orthorhombic AlP3O6 (space group Cmc21, orthorhombic) was studied in ML-r2SCANh, where its energy of formation equals -2.03 eV/atom.
Within ML-r2SCAN+rVV10, triclinic AlPd2O6 (space group P-1, triclinic) is found to have an energy of formation of -1.16 eV/atom.
triclinic Mn17BaY (space group P1, triclinic) was studied in ML-r2SCAN meta-GGA, where its energy of formation equals 0.04 eV/atom.
hexagonal TcRe3C2 (space group P-6m2, hexagonal) was studied in ML-DFT (PBEsol), where its energy of formation equals -0.12 eV/atom.